According to ML-r²SCAN, Ca₂Mg₇Ir₂O₁₂ (calcium magnesium iridium oxide) (No. 162) (temperature: 300 K) has an isotopically pure lattice thermal conductivity of 9 W/(m K).

According to ML-r²SCAN with HSE06 band edges, Li on Cd's site in Cu2CdSnS4 (I-42m) (in the growth that favours it most) (remark: further charges may be stable) has a formation energy with Fermi level in mid gap of 0.3 eV.

At the ML-HSE level, DyY₃Lu₃CoO₁₆ (No. 11) (remark: 4f levels left out) shows a predicted band gap of 2.1 eV.

According to ML-r²SCAN+rVV10 with HSE06 band edges, the Sn(100)/CaF₂(110) interface has an electron barrier of 4.4 eV.

At the ML-r²SCAN level, PdAl₄N₅ (palladium aluminum nitride) (No. 82) shows a formation energy of -1.0 eV/atom.

At the ML-r²SCAN+rVV10 level, Ta4Bi10MoO27 (Pm) shows a hole mass of 10 m_e.

At the ML-r²SCAN+rVV10 level, melt-quenched amorphous Si₀.₉₁Ca₀.₀₉OxNy (N/(N+O) = 0.62) (remark: a learned potential made the glass) shows a density of 2.8 g/cm³.

According to ML-HSE06 + SOC, the In₀.₁₂₅Al₀.₈₇₅N₀.₁₂₅Sb₀.₈₇₅–Al₀.₈₇₅Ga₀.₁₂₅As₀.₁₈₇₅Sb₀.₈₁₂₅ heterointerface, pseudomorphic on CdTe(001) (remark: this method failed a lab check) has a hole barrier from the first layer into the second of 0.0 eV.

At the ML-r²SCAN level, SrHoMnGaGeO₄ (No. 45) shows an electronic permittivity of 6.7.

According to ML-HSE06 + SOC, In0.25Al0.75P/ZnSe0.8125Te0.1875 on Al0.1875Ga0.8125P(001) (remark: this method failed a lab check) has an electron barrier from the first layer into the second of 0.3 eV.

At the ML-r²SCAN+rVV10 level, Zn₃Sc₄Te₈ (zinc scandium telluride) (No. 166) shows a shear modulus of 23 GPa.

At the ML-r²SCAN with HSE06 band edges level, C on As's site in AlAs (F-43m) (remark: further charges may be stable) shows a transition level above valence band (0/-1) of 0.1 eV.

At the ML-r²SCAN level, a (110) slab of TlNb₂O₆ (thallium niobium oxide) (No. 136) shows a work function of 5.9 eV.

According to ML-r²SCAN+rVV10 with HSE06 band edges, ML SnS₂ contacted by 1T-TaS₂ (remark: this method failed a lab check) has an electron barrier of 0.4 eV.

At the ML-r²SCAN level, the Al-Tl compound Al₁₃Tl₃ (No. 25) shows a bulk modulus of 63 GPa.

At the ML-r²SCAN+rVV10 with HSE06 band edges level, Fm-3m MgO(100) on Fm-3m KBr(100), fit 2 shows a valence offset (film less substrate) of 0.6 eV.

At the ML-r²SCAN level, a (011) slab of YHTe (No. 62) shows an ionization potential of 5.2 eV.

According to ML-r²SCAN+U, Ba6Hf5TiO18 (Cmmm) has a hole mass of 2.4 m_e.

According to ML-r²SCAN, a HfSi₂/AlGaN₂(000-1) Schottky junction has an interface energy of 0.2 J/m².

At the ML-r²SCAN+rVV10 level, melt-quenched amorphous P₂O₅-TeO₂ (42.5 mol% TeO₂, balance P₂O₅) (remark: a learned potential made the glass) shows a Young's modulus of 53 GPa.

At the ML-r²SCAN+rVV10 level, melt-quenched amorphous Si₀.₈₇Y₀.₁₃OxNy (N/(N+O) = 0.47) (remark: a learned potential made the glass) shows a Young's modulus of 145 GPa.

At the ML-r²SCAN level, a (100) slab of C₆H₈FeN₄O₃ (No. 2) shows an ionization potential of 4.1 eV.

According to ML-r²SCAN, the Y-Sc-Al-Rh compound Y₂Sc₃Al₃Rh₂ (No. 62) has a bulk modulus of 87 GPa.

At the ML-r²SCAN+rVV10 level, CaB₂N₂H₁₀ in bilayer form (remark: this method failed a lab check) shows a work of separation of 0.28 J/m².

At the ML-HSE level, NiPr₂Be₂P₄ON₁₀ (No. 100) (remark: 4f levels left out) shows a predicted band gap of 3.3 eV.

According to ML-r²SCAN+D4, CdZnGa4S8 (P-4) has a mean lattice thermal conductivity with one isotope of each element at 300 K by the Boltzmann equation in r2SCAN of 8 W/(m K).

According to ML-r²SCAN, Zn2CrInCu2Ag3 (Imm2) has a plasma frequency of 4.9 eV.

At the ML-r²SCAN level, Mg solute in hcp Co at 700 K shows a free energy of segregation to grain boundaries of -0.5 eV.

According to ML-r²SCAN+rVV10, melt-quenched amorphous Si₀.₆₈Mg₀.₃₂OxNy (N/(N+O) = 0.67) (remark: a learned potential made the glass) has a Young's modulus of 177 GPa.

According to ML-r²SCAN, a dilute solid solution of indium in Cr (No. 229) has a heat of solution from its element of 1.2 eV.

At the ML-r²SCAN level, an YB₁₂/AlGaN₂(10-10) Schottky junction shows an interface energy of 1.9 J/m².

At the ML-r²SCAN level, Ta5W4 (I4/mmm) shows a shear modulus of 78 GPa.